| formula | space group | method | states at Fermi level with spin-orbit coupling [per eV per atom] |
|---|---|---|---|
| VCr4Ir5 | P4/mmm | ML-r²SCAN | 0.92 |